1. K2Mg3Ge3O10 (C2/c), T = 300 K: ML-r2SCAN tunnelling contribution as a percentage of thermal conductivity 19
2. Y2Ru3CoGe4 (P-4m2): ML-r2SCAN transverse wave speed cT 2.9 km s⁻¹
3. Y3Ni7Cu2 (I4mm): ML-r2SCAN T_vis of a 10 nm film 23 %
4. Ba2BiAsO6 (Cmc21): ML-r2SCAN electron effective mass along the c axis 0.6 m0
5. In0.75Al0.1875Ga0.0625As/In0.8125Ga0.1875As0.4375Sb0.5625 heterostructure, (001) orientation, at the in-plane lattice constant of GaSb: ML-HSE06+SOC estimated energy gap of In0.75Al0.1875Ga0.0625As 0.50 eV
6. Al0.8125In0.1875As/Ga0.1875In0.8125As heterostructure, (001) orientation, at the in-plane lattice constant of InP: ML-HSE06+SOC estimated energy gap of In0.1875Al0.8125As 1.7 eV
7. Ba3MgUS6 (R-3c): ML-r2SCAN+rVV10 shifted to the HSE06 gap optical constant n at 589 nm 2.3
8. TmMnBi (F-43m): ML-r2SCAN Pugh's ductility index (B/G) 1.8
9. AuPt5Sn (P4/mmm): ML-r2SCAN product of resistivity and electron mean free path along the least favourable axis 10 ×10⁻¹⁶ Ω m²
10. Si3Bi3Pd4Au8 (P4mm): ML-r2SCAN optical absorption per unit volume of a small spherical particle in water between 400 and 700 nm 15 μm²/μm³
11. MnPd4Ni (Pmmm): ML-r2SCAN DFT+SOC formation energy -0.2 eV/atom
12. Rb3CrBi2Se6O24 (Cmm2): ML-HSE06 below-gap reflectance 0.07